LaTeMn (P4/nmm) / ML-r²SCAN+rVV10 / density of states at the Fermi level 0.411 per eV per atom
Sb4Te2S (R-3m) / ML-r²SCAN+D4 / density of states at the Fermi level 0.0275 per eV per atom
Pt4Cu (#139) / ML-r2SCAN / density of states at the Fermi level 1.19 per eV per atom
AgGeSiP3 (Cm) / ML-r2SCAN / density of states at the Fermi level 0.0487 per eV per atom
Zr2NbN5B2 (#127) / ML-r2SCAN / density of states at the Fermi level 0.223 per eV per atom
Ta4PdAs (P-1) / ML-r2SCAN / density of states at the Fermi level 0.61 per eV per atom
TiRuGaPt (#47) / ML-r2SCAN / density of states at the Fermi level 0.432 per eV per atom
Sr4Al5Si (#156) / ML-r2SCAN / density of states at the Fermi level 0.384 per eV per atom
Li3ZrSn2Pt6 (#123) / ML-r2SCAN / density of states at the Fermi level 0.286 per eV per atom
La3AuAl4 (Pmmn) / ML-r2SCAN / density of states at the Fermi level 0.596 per eV per atom
Sr2ZnIn3 (#8) / ML-r2SCAN / density of states at the Fermi level 0.357 per eV per atom
Nb3ZnSi2 (#25) / ML-r2SCAN / density of states at the Fermi level 0.403 per eV per atom
Zn5O4 (#63) / ML-r2SCAN / density of states at the Fermi level 0.0519 per eV per atom
CuCoSe4 (C2/m) / ML-r2SCAN / density of states at the Fermi level 0.301 per eV per atom
K3YCu2BiAu7 (#12) / ML-r2SCAN / density of states at the Fermi level 0.309 per eV per atom
FeSnIrPd6 (#163) / ML-r²SCAN+U / density of states at the Fermi level 0.581 per eV per atom